Ba2Pd4Ge3 (I-4m2) / ML-DFT (r2SCAN) / imaginary dielectric function ε2 (interband only) at 1.5 eV: 16
SrBe3Ge (I4mm) / ML-DFT (r2SCAN) / minimum unscreened ħω_p over polarizations: 2.9 eV